# Machine-learning estimates for known or invented materials

compound, space group, functional, shear modulus [GPa]
Be15Bi4O21, "P31m, trigonal", ML-r²SCAN, 99
Li2MgSe2SiTe2, "C2, monoclinic", ML-r2SCAN+rVV10, 13.0
RbRa2BiO5, Immm, ML-r²SCAN, 33.0
Mo2Ta9Tc9, "Pmmm, orthorhombic", ML-r²SCAN, 136
CrIn3Mn3O12Ru, "P-1, triclinic", ML-r2SCAN+U, 76
GdCo3Ge2, Imma, ML-r²SCAN, 83
Ce3YN4, Cmmm, ML-r²SCAN, 86
AlCa2Si3Ta4, "P-4m2, tetragonal", ML-r²SCAN, 48.3
AuIr2Y5, "I4/mcm, tetragonal", ML-r²SCAN, 18.8
AgCuSb2, "Pmma, orthorhombic", ML-r²SCAN, 22.2
Co6O10Sr, "Pnn2, orthorhombic", ML-r²SCAN, 81
Cu2La2O6Sr, "I4/mmm, tetragonal", ML-r2SCAN+U, 72
Ga2HgSe4, "I-4, tetragonal", ML-r2SCAN+rVV10, 21.3
Ca3ZrH5, Pmmm, ML-r²SCAN, 33.0
LiBaB3S6, Cc, ML-r²SCAN, 9.5
Mo2NaO15P3RhTl, "Pmn21, orthorhombic", ML-r2SCAN+U, 47.7